Machine-learning estimates (not simulated directly).

With ML-r2SCAN meta-GGA, we obtain for amorphous Te66Zn20Ga14 oxide (remark: a learned potential made the glass) a low-frequency dielectric constant of 17.2.
With ML-r2SCAN meta-GGA, we obtain for the (331) face of CsAlO2 in Fd-3m, No. 227 a γ_surf of 1.06 J/m2.
With ML-r²SCAN+rVV10, we obtain for the (001) face of Mg4RhAg3 in P4/mmm, No. 123 an electron work function of 3.97 eV.
Calculations on H in an interstitial position in antifluorite Li2O (in the growth that favours it most) with ML-r²SCAN with HSE06 band edges (remark: further charges may be stable) yield a ΔHf (EF = E_VBM + Eg/2) of 2.36 eV.
With ML-r²SCAN+rVV10, we obtain for Ag(001) on ZrSi(210) (FeB structure) (remark: this method failed a lab check) an interfacial work of separation of 2.10 J/m2.
Calculations on Sm substituting for Hg in ordered Mg0.5Hg0.5Te in I-42d, No. 122 (in the growth that favours it most) with ML-r²SCAN+rVV10 with HSE06 band edges (remark: further charges may be stable) yield a ΔHf (EF = E_VBM + Eg/2) of 1.24 eV.
Calculations on MgMoO4(010) covered by SnO2(100) with ML-r²SCAN+rVV10 with HSE06 band edges yield a ΔEv (SnO2 relative to MgMoO4) of -0.34 eV.
With ML-r2SCAN meta-GGA, we obtain for the (010) face of AlMo6S8 in P1, No. 1 an electron work function of 5.30 eV.